Estimates, from a fitted model

Nb0.2Hf0.8    ML-estimated C44    28.7 GPa